a Ba0.5Sr0.5ZrO3/BaGeO3 heterostructure, coherently strained to (001)-oriented LaAl0.25In0.75O3 was studied in an ML model of a dielectric-dependent hybrid + SOC (remark: this method failed a lab check), where its conduction band lineup (BaGeO3 measured from Ba0.5Sr0.5ZrO3) equals -3.17 eV.
the NbSi2/CdSe(000-1) contact was studied in ML-r2SCAN meta-GGA, where its interface energy E_int equals 1.40 J m⁻².
Within ML-r2SCAN meta-GGA, SrAg2GeSi (#107) is found to have a bulk modulus of 74 GPa.
Within ML-r²SCAN+rVV10, Rh(001) on MnP-type IrSi(011) (remark: this method failed a lab check) is found to have an interface separation energy of 4.45 J m⁻².